Calculated results with some random noise added

beta-Ga2O3, Zn substituting for Ga paired with a Li_i interstitial by approximate HSE06 => +2/+1 charge-state transition energy above the VBM -0.33 eV
bixbyite In2O3, C on O's site next to W on In's site by approximate HSE06 (remark: a level of C_O–W_In may be missing) => position of the +3/+1 level above the VBM 1.74 eV
cubic GaSb, single Sb vacancy next to the Te_Sb substitutional defect by approximate HSE06 (remark: Te_Sb–v_Sb(0) can rearrange into a lower defect; the host may rearrange around Te_Sb–v_Sb(0); Te_Sb–v_Sb can rearrange into a lower defect) => 0/-2 level, VBM-referenced 1.02 eV
InGaZnO4 [P2/m], single W atom replacing In adjacent to an empty In lattice site, an ordered alloy by approximate HSE06 => ε(0/-1) above the valence band maximum 2.8 eV
Hf0.5Zr0.5O2 in hafnia's polar orthorhombic form, with Hf and Zr in alternate (001) planes, Sc on the Hf site by approximate HSE06 => transition level above valence band (0/-1) 0.33 eV
β-Si3N4, C_Si-Hf_Si pair by approximate HSE06 => transition level for 0/-1 relative to the VBM 3.15 eV
beta-SiC, C_Si-N_C complex by approximate HSE06 => position of the +1/0 level above the VBM 1.52 eV
cubic Y2O3 [Ia-3], one Ge atom in place of a host Y atom directly beside one N atom in place of a host O atom by approximate HSE06 (remark: some electrons of Ge_Y–N_O(-3) may be the host's own) => transition level above valence band (-2/-3) 5.74 eV
theta-Al2O3, missing aluminum atom by approximate HSE06 => -1/-2 thermodynamic level (from VBM) 1.81 eV
rutile SnO2, indium at a tin site by approximate HSE06 => transition level above valence band (+1/0) -0.2 eV
monoclinic ZrO2 [P21/c], N at a site normally held by O next to Y on the Zr sublattice by approximate HSE06 => position of the +4/+3 level above the VBM 0.95 eV
diamond cubic Si [Fd-3m], Se-on-Si substitution and one Au atom in place of a host Si atom side by side by approximate HSE06 => ε(+2/+1) above the valence band maximum -0.01 eV
hafnon, HfSiO4, complex of substitutional F on the O sublattice and N in place of one O atom by approximate HSE06 (remark: the host may rearrange around F_O–N_O(-2)) => thermodynamic 0/-2 level above the valence band 6.16 eV
2H-WSe2 [P63/mmc], Re on W's site next to a vacancy of Se by approximate HSE06 => 0/-1 thermodynamic level (from VBM) 0.89 eV
cubic BN, Mg on B's site next to a vacancy of N by approximate HSE06 => (+1/0) level measured from the valence band maximum 1.3 eV
monoclinic HfO2, La in place of one Hf atom by approximate HSE06 (remark: the host may rearrange around La_Hf(+1)) => location of ε(+1/0) above the valence band edge -0.02 eV